# Neural-network predictions for known or invented materials (not calculations)

| Crystal | Functional | Remark | Result |
|---|---|---|---|
| amorphous Si56La19Ta14Y11 oxide | ML-HSE06 | a learned potential made the glass | estimated gap with tail states 5.48 eV |
| amorphous Si24As22Se54 | ML-HSE06 | a learned potential made the glass | estimated gap without tail states 2.59 eV |
| amorphous Si88Sr7Y5 oxynitride with 27% N | ML-HSE06 | a learned potential made the glass | estimated gap with tail states 4.57 eV |
| melt-quenched amorphous Ga–Ge–Sb–S (17 at.% Ga, 12 at.% Ge, 31 at.% Sb and 40 at.% S) | ML-HSE06 | a learned potential made the glass | estimated gap without tail states 1.70 eV |
| melt-quenched amorphous Si-Al-O-N (cation ratio Si:Al = 64:36, N/(N+O) = 0.17) | ML-HSE06 | a learned potential made the glass | estimated gap with tail states 4.87 eV |
| amorphous Si46Y40Mg14 oxide | ML-r2SCAN | a learned potential made the glass | estimated gap with tail states 4.58 eV |
| amorphous Ga29As7Te64 | ML-HSE06 | a learned potential made the glass | estimated gap without tail states 1.48 eV |
| melt-quenched amorphous Si0.46Al0.4Sr0.14Ox | ML-HSE06 | a learned potential made the glass | estimated gap with tail states 5.52 eV |
| amorphous Al68Ti26Se6 oxide | ML-HSE06 | a learned potential made the glass | estimated gap with tail states 4.33 eV |
| melt-quenched amorphous Ga–Ge–Te (16 at.% Ga, 9 at.% Ge and 75 at.% Te) | ML-r2SCAN+D3 | a learned potential made the glass | estimated gap without tail states 0.95 eV |
| melt-quenched amorphous Al0.71Y0.18Si0.11Ox | ML-r2SCAN | a learned potential made the glass | estimated gap with tail states 4.32 eV |
| amorphous S81La19 oxynitride with 20% N | ML-r2SCAN | a learned potential made the glass | estimated gap with tail states 3.22 eV |
| amorphous Ga22As12Te32Se34 | ML-HSE06 | a learned potential made the glass | estimated gap without tail states 1.65 eV |
| melt-quenched amorphous Si-Ta-Ti-O-N (cation ratio Si:Ta:Ti = 77:17:6, N/(N+O) = 0.39) | ML-HSE06 | a learned potential made the glass | estimated gap with tail states 3.15 eV |
| melt-quenched amorphous Ge-Al-O-N (cation ratio Ge:Al = 52:48, N/(N+O) = 0.13) | ML-r2SCAN | a learned potential made the glass | estimated gap with tail states 3.11 eV |
| amorphous Ge39Te11Se50 | ML-HSE06 | a learned potential made the glass | estimated gap without tail states 1.82 eV |